About these data: all values are estimated by a machine-learned model of the named method and are neither calculated nor measured. Some random noise has been added.

The estimated r2SCAN segregation energy per dopant atom for one Ta atom in an interstitial position at the interface that Si(001) forms with Er5Si3 (remark: an idealized interface) is about -2.5 eV.
For Ge at a site normally held by Si located at the Si(110)/LaIr2 (relaxed from COD 2310884) boundary (remark: an idealized interface), we find the estimated r2SCAN dopant segregation energy (positive if the dopant prefers the semiconductor interior to every interface site) to be -0.05 eV.
The entry for substitutional Se on the Ge site at the interface of Ge(001) with an overlayer of Mo3Si (remark: an idealized interface) records the estimated r2SCAN energy of segregation (dopant at the optimal interface site minus dopant in the semiconductor) as -2.20 eV.
Going by estimated r2SCAN, the interface segregation energy (lowest-energy interface site minus semiconductor bulk site) for a substitutional Te atom at the Re2P/Si(001) interface (remark: an idealized interface) should be -1.6 eV.
In this work, the segregation energy (minimum dopant energy over interface sites minus its energy within the semiconductor) for BeAu on Si(111) with one H atom in an interstitial position at the interface (remark: an idealized interface) at the estimated r2SCAN level is -0.38 eV.
The short answer is that the estimated r2SCAN solute segregation energy (energy with the dopant at its preferred interface site less that with it in the semiconductor) for an interface between amorphous Lu2O3 and Ge(001) containing one Zn atom in an interstitial position (remark: an idealized interface; a learned potential made the glass) is -1.65 eV.
Based on estimated r2SCAN, the bulk-to-interface segregation energy for Bi occupying one Si site at an interface site in the Tl/Si(001) stack (remark: an idealized interface) is estimated at -1.7 eV.
For the dopant segregation energy (best interface site relative to the semiconductor interior, negative if the interface is preferred) for the NiGe/Si(110) heterointerface hosting Zn occupying one Si site (remark: an idealized interface), the estimated r2SCAN value is -1.9 eV.
Note on Pt (fcc) on Si(111) with substitutional Be at the interface (remark: an idealized interface): interface segregation energy (lowest-energy interface site minus semiconductor bulk site) with estimated r2SCAN is -2.06 eV.
The estimated r2SCAN result for the interface segregation energy (referenced to the dopant inside the semiconductor, negative if the best interface site attracts it) of a single Al atom replacing Si at the SiGe(110) face beneath a layer of La3In (remark: an idealized interface) is -0.8 eV.
The predicted segregation energy for Sb substituting for Si at the interface of Ru (hcp) on Si(111) (remark: an idealized interface), using estimated r2SCAN, is -0.8 eV.
In estimated r2SCAN, the segregation energy (negative when the best interface site is more stable than a site inside the semiconductor) associated with a single Li interstitial at the interface of amorphous Al0.9Mg0.1O1.45 on SiGe(001) (remark: an idealized interface; a learned potential made the glass) is -2.60 eV.
